GeSiSe3 in C2/m, H on Si's site | ML-HSE06 (remark: further charges may be stable) | (0/-1) acceptor level above the valence band 0.42 eV
Cu2ZnSnS4 in I-42m, Fe on Sn's site | ML-r²SCAN with HSE06 band edges (remark: further charges may be stable) | (0/-1) acceptor level above the valence band 0.43 eV
VRbCs2O4 in P2_1/m, K atom occupying a Cs lattice site | ML-HSE06 (remark: further charges may be stable) | (0/-1) acceptor level above the valence band 5.00 eV
TlNaS3 in Cm, vanadium atom occupying a Na lattice site | ML-r²SCAN with HSE06 band edges (remark: further charges may be stable) | (0/-1) acceptor level above the valence band 1.66 eV
CrVO4-type aluminium orthophosphate, Mg atom occupying an Al lattice site | ML-DD-RSH-CAM (remark: further charges may be stable) | (0/-1) acceptor level above the valence band 2.33 eV
gallium(III) arsenate (GaAsO4) in P3_121, interstitial H | ML-HSE06 (remark: further charges may be stable) | (0/-1) acceptor level above the valence band 4.31 eV
Ge4Se9 in Pca2_1, F atom occupying a Se lattice site | ML-DD-RSH-CAM (remark: further charges may be stable) | (0/-1) acceptor level above the valence band 1.58 eV
lutetium sesquiselenide (Lu2Se3) in Ia-3, N atom occupying a Se lattice site | ML-r²SCAN+rVV10 with HSE06 band edges (remark: further charges may be stable) | (0/-1) acceptor level above the valence band 0.20 eV
Cu5Rb3B2Te10S3 in R3m, Mg atom occupying a B lattice site | ML-HSE06 (remark: further charges may be stable) | (0/-1) acceptor level above the valence band 0.25 eV
Rb2Se2 in P-62m, Sb atom occupying a Se lattice site | ML-DD-RSH-CAM (remark: further charges may be stable) | (0/-1) acceptor level above the valence band 2.62 eV
VMg2N3 in Cmc2_1, C atom occupying a N lattice site | ML-r²SCAN with HSE06 band edges (remark: further charges may be stable) | (0/-1) acceptor level above the valence band 1.37 eV
Hf2N2S in Immm, Si atom occupying a Hf lattice site | ML-HSE06 (remark: further charges may be stable) | (0/-1) acceptor level above the valence band 2.81 eV
ZnSiSb2 in I-42d, Zn vacancy | ML-r²SCAN+rVV10 with HSE06 band edges (remark: further charges may be stable) | (0/-1) acceptor level above the valence band 0.01 eV
Al3Sr3Ge2SbO14 in P321, N atom occupying an O lattice site | ML-HSE06 (remark: further charges may be stable) | (0/-1) acceptor level above the valence band 2.65 eV
HfS2 in P-3m1, Fe on Hf's site | ML-HSE06 (remark: further charges may be stable) | (0/-1) acceptor level above the valence band 0.26 eV
hexagonal barium titanium trisulfide in P6_3cm, F atom occupying a S lattice site | ML-r²SCAN+rVV10 with HSE06 band edges (remark: further charges may be stable) | (0/-1) acceptor level above the valence band 1.15 eV
magnesium titanium trioxide (MgTiO3) in R3c, Ir atom occupying a Mg lattice site | ML-r²SCAN with HSE06 band edges (remark: further charges may be stable) | (0/-1) acceptor level above the valence band 4.10 eV
PbSi31 in I-43m, Pb vacancy | ML-r²SCAN with HSE06 band edges (remark: further charges may be stable) | (0/-1) acceptor level above the valence band 0.17 eV
AgBi3O10P2 in P1, C atom occupying an O lattice site | ML-r²SCAN with HSE06 band edges (remark: further charges may be stable) | (0/-1) acceptor level above the valence band 1.53 eV
InGeSe in R-3m, P atom occupying a Se lattice site | ML-r²SCAN+rVV10 with HSE06 band edges (remark: further charges may be stable) | (0/-1) acceptor level above the valence band 0.01 eV
AlBiBa2S5 in Cmc2_1, Sn atom occupying a Bi lattice site | ML-r²SCAN+rVV10 with HSE06 band edges (remark: further charges may be stable) | (0/-1) acceptor level above the valence band 1.35 eV
MgCa2BaSi2O8 in P-3, N atom occupying an O lattice site | ML-HSE06 (remark: further charges may be stable) | (0/-1) acceptor level above the valence band 2.52 eV
BaSi4O9 in P321, K on Ba's site | ML-DD-RSH-CAM (remark: further charges may be stable) | (0/-1) acceptor level above the valence band 2.28 eV
ordered Ga0.2In0.8P in Imm2, Mg atom occupying a Ga lattice site | ML-DD-RSH-CAM (remark: further charges may be stable) | (0/-1) acceptor level above the valence band 0.01 eV